ML estimates (not simulated directly).

Q: What does ML-r2SCAN meta-GGA give for a-SiO2/a-HfO2 (oxide layer: 50% Ce + 50% Ti) (remark: a learned potential made the glass; this method failed a lab check; the HfO2 is largely crystalline)?
A: The threshold voltage shift ΔVth is -0.388 V.